Estimated by a model fitted to DFT

[ML-predicted r2SCAN+rVV10] orthorhombic Ca₂SiO₄(100) on a cubic MgO(100) substrate: ideal work of separation = 0.7 J/m2
[ML-predicted r2SCAN+rVV10] orthorhombic HfGe₂(021) on an orthorhombic LaInO₃(100) substrate (remark: this method failed a lab check: work of separation): ideal work of separation = 1.2 J/m2
[ML-predicted r2SCAN+rVV10] Fm-3m Pt(100) on I4mm Pb2ZrTiO6(110) [perovskite (100)] (remark: this method failed a lab check: work of separation): ideal work of separation = 1.6 J/m2
[ML-predicted r2SCAN+rVV10] tetragonal In(001) on a cubic FeRh(100) substrate: ideal work of separation = 2.7 J/m2
[ML-predicted r2SCAN+rVV10] P4/mmm PdHg(110) on P-3m1 HfS2(0001) (remark: this method failed a lab check: work of separation): ideal work of separation = 0.5 J/m2
[ML-predicted r2SCAN+rVV10] CuPd(110) on a NbSi₂(0001) substrate (remark: this method has passed no lab check, and failed one on pairs that react): ideal work of separation = 4 J/m2
[ML-predicted r2SCAN+rVV10] tetragonal NbP(101) on a cubic Li₂Se(110) substrate (remark: this method failed a lab check: work of separation): ideal work of separation = 1.2 J/m2
[ML-predicted r2SCAN+rVV10] I-42m NiSi3P4(102) on Pca21 ZrO2(100): ideal work of separation = 1 J/m2
[ML-predicted r2SCAN+rVV10] Ni(001) on a N-terminated MoN(11−20) substrate (remark: this method has passed no lab check, and failed one on pairs that react): ideal work of separation = 2.7 J/m2
[ML-predicted r2SCAN+rVV10] P42/mnm TiO2(101) on Fm-3m Rb2S(111): ideal work of separation = 0.4 J/m2
[ML-predicted r2SCAN+rVV10] Fm-3m Cu(110) on Pm-3m ScPt3(100): ideal work of separation = 3.5 J/m2
[ML-predicted r2SCAN+rVV10] I4/mmm HfH2(101) on Pm-3m BaSnO3(110) (remark: this method failed a lab check: work of separation): ideal work of separation = 2.7 J/m2
[ML-predicted r2SCAN+rVV10] P6/mmm ThIr5(10-10) on I-42d MgSiAs2(110) (remark: this method failed a lab check: work of separation): ideal work of separation = 3.2 J/m2
[ML-predicted r2SCAN+rVV10] cubic CoSi₂(110) on a cubic BaO(100) substrate (remark: this method failed a lab check: work of separation): ideal work of separation = 1 J/m2
[ML-predicted r2SCAN+rVV10] Ce(001) on Sr-ended SrVO3(001) (cubic perovskite structure) (remark: this method has passed no lab check, and failed one on pairs that react): ideal work of separation = 1.7 J/m2
[ML-predicted r2SCAN+rVV10] hexagonal Mg(0001) on a cubic ScF₃(110) substrate (remark: this method failed a lab check: work of separation): ideal work of separation = 0.5 J/m2
[ML-predicted r2SCAN+rVV10] cubic AlP(100) on a cubic SrTiO₃(110) substrate: ideal work of separation = 1.2 J/m2
[ML-predicted r2SCAN+rVV10] tetragonal LaOBr(001) on a trigonal SrZn₂As₂(10-11) substrate: ideal work of separation = 0.3 J/m2
[ML-predicted r2SCAN+rVV10] Cd(0001) on a B-terminated MgB₂(0001) substrate (remark: this method has passed no lab check, and failed one on pairs that react): ideal work of separation = 2.1 J/m2
[ML-predicted r2SCAN+rVV10] I41/amd BaCu2O2(100) on Immm RbO(011): ideal work of separation = 0.4 J/m2
[ML-predicted r2SCAN+rVV10] cubic YbIn(111) on a cubic YMg(110) substrate: ideal work of separation = 1.9 J/m2
[ML-predicted r2SCAN+rVV10] cubic Li(100) on a hexagonal WC(10-10) substrate: ideal work of separation = 2.8 J/m2
[ML-predicted r2SCAN+rVV10] cubic HoTl(100) on a cubic HfB₁₂(100) substrate: ideal work of separation = 4 J/m2
[ML-predicted r2SCAN+rVV10] monoclinic Cu₂GeSe₃(010) on a cubic SnTe(110) substrate: ideal work of separation = 0.4 J/m2